Tl2Zn3P4O14 possesses an ML-estimated formation enthalpy of -2.19 eV atom⁻¹.
Ba(AuTe)2 features an ML-estimated band gap of 2.00 eV.
Similarly, the ML-estimated bulk modulus of GeHfSe4 is 42.2 GPa.
We note that Ta2LaSi2C (P4/mmm, #123) has an ML-estimated lattice constant c of 5.30 Å.
ML-estimated formation enthalpy (Cs2Ti0.94Sn0.06I6): -1.21 eV per atom
Gd13TlFe2Bi4P; ML-estimated average atomic volume; 27.5 Å³
-- ML-estimated refractive index n of Zn2Ni(AsO4)2 is 1.83
Datasheet — Bi2Te1.8199S1.0392O0.08I0.02
ML-estimated band gap ........ 1.09 electron volts
Assume the ML-estimated θ_D of ScTe3 is 207 K.
Tl4FeS3 shows an ML-estimated electron work function of around 4.1 electron volts.
Product: CdSb2As2O9
ML-estimated atomic volume Ω: 13.61 Å³
The ML-estimated band gap of Cs2Se8PtGe3 is close to 1.58 eV.